{"compound": "crystalline Ti3WN4/SiO2 interface", "method": "ML-r2SCAN", "remark": "a learned potential made the glass; this method failed a lab check", "WF_eff [eV]": 3.5}
{"compound": "LaSr on amorphous ZrO2", "method": "ML-r2SCAN", "remark": "a learned potential made the glass; this method failed a lab check", "WF_eff [eV]": 3.6}